In5VSe5 (C2/m) / ML-r2SCAN / estimated band gap Eg: 0.0 eV
Ba3In3N5 (C2/c), C_N / ML-HSE06 (remark: further charges may be stable) / transition level ε(0/-1) measured from the VBM: 1.0 eV
I-42d silica (110) on top of Fm-3m strontium sulfide (100) / ML-r2SCAN+rVV10 with HSE06 band edges / barrier height for holes going from SiO2 to SrS: -3.0 eV
K2SnF6 (P-3m1), (01-11) surface, from the bulk band edges / ML-HSE06 / VBM depth below vacuum: 10.8 eV
junction between Ga0.0625Al0.9375P and Al0.5Ga0.5As0.4375P0.5625 on a (001) In0.0625Al0.9375P substrate / ML-HSE06 + SOC (remark: this method failed a lab check) / barrier height for electrons going from Al0.9375Ga0.0625P to Al0.5Ga0.5As0.4375P0.5625: 0.3 eV
junction between Ga0.875In0.125As and Ga0.6875Al0.3125As on a (110) GaAs substrate / ML-HSE06 + SOC (remark: this method failed a lab check) / barrier height for holes going from In0.125Ga0.875As to Al0.3125Ga0.6875As: 0.3 eV
Li2HgGeTe2O2 (P1) / ML-DD-RSH-CAM with spin-orbit coupling / estimated band gap Eg: 2.0 eV
Ga4SbAs3 (P-43m), C_Sb / ML-r2SCAN+rVV10 with HSE06 band edges (remark: further charges may be stable) / transition level ε(0/-1) measured from the VBM: 0.0 eV
Nb2RhTe5 (Cmcm) / ML-r2SCAN+rVV10 / ħω_p: 1.7 eV
a-Hf17.6Ta8.3Zr6.1O68.1 / ML-r2SCAN+rVV10 (remark: a learned potential made the glass) / E-modulus: 133 GPa
Cs4Sr4(AsO3)3(BO3) (R3) / ML-r2SCAN / high-frequency dielectric constant ε∞ (r2SCAN): 2.9
Y15Mg3Ti2Pt40 (R3m) / ML-r2SCAN / ΔHf: -1.1 eV per atom
NiAl(110) on MoB(110) (α-MoB structure) / ML-r2SCAN+rVV10 (remark: this method failed a lab check) / interfacial cleavage energy: 3.4 J/m²
CaGdGaTiO6 (Pc) / ML-r2SCAN / estimated band gap Eg: 3.8 eV
Nb2SiO7 (F222), single O ↔ Si site swap, charge: 0 / ML-r2SCAN / ΔE for site exchange of a nearby atom pair: 10.3 eV
Nd2Lu4Re3O15 (Pbcm) / ML-r2SCAN / hole mass: 5 mₑ
Ni(111) on S-ended Ti2SC(0001) (211 MAX structure) / ML-r2SCAN+rVV10 (remark: this method failed a lab check) / interfacial cleavage energy: 2.5 J/m²
K2MgThTe4 (P2/m) / ML-r2SCAN+rVV10 / estimated band gap Eg: 1.6 eV
SiO$_2$–La$_2$O$_3$ glass (95.3 mol% SiO$_2$, 4.7 mol% La$_2$O$_3$) / ML-r2SCAN+rVV10 (remark: a learned potential made the glass) / E-modulus: 65 GPa
SrCaHf2Zr4O12 (P21/m) / ML-r2SCANh / estimated band gap Eg: 1.0 eV
Fe8Ir (I4/mmm) / ML-PBEsol / ρ(300 K): 12 μΩ·cm
Ba2SrV2As2O13 (P312), Ba_i / ML-HSE06 (remark: further charges may be stable) / transition level ε(+1/0) measured from the VBM: 3.7 eV
HfRh4As2(101) surface (Pnma) / ML-RPBE / ΔE_NH* (RPBE): -0.2 eV
MgCd2ZnSe4 (I-42m), vanadium-on-magnesium substitution, in the growth that favours it most / ML-r2SCAN+rVV10 with HSE06 band edges (remark: further charges may be stable) / ΔHf (EF = E_VBM + Eg/2): 0.7 eV